Predictions of a model fitted to DFT for known or invented materials (not calculations):

ML-r²SCAN gives CuAlI6 (space group R-3) a zero-point energy (ZPE) of 19.1 meV atom⁻¹.
ML-r2SCAN+rVV10 predicts that trigonal Hf₄ZnSe₈ (space group P3m1) has a zero-point energy (ZPE) of 25.8 meV atom⁻¹.
ML-r²SCAN predicts that orthorhombic radium fluoride (RaF₂) (space group Pbcn) has a zero-point energy (ZPE) of 30.9 meV atom⁻¹.
ML-r²SCAN predicts that C14 Laves phase Re₂Tb has a zero-point energy (ZPE) of 22.9 meV atom⁻¹.
ML-r2SCAN+rVV10 predicts that hexagonal MoBiS₄ (space group P-6m2) has a zero-point energy (ZPE) of 41.3 meV atom⁻¹.
ML-r²SCAN gives trigonal ordered LaTiSe₃.₅S₀.₅ (space group P-3m1) a zero-point energy (ZPE) of 27.1 meV atom⁻¹.
ML-r²SCAN gives monoclinic FeAs₃ (space group P2) a zero-point energy (ZPE) of 38.0 meV atom⁻¹.
ML-r²SCAN gives monoclinic P₄Pt₃Rh₆S₂₂ (space group Cc) a zero-point energy (ZPE) of 49.6 meV atom⁻¹.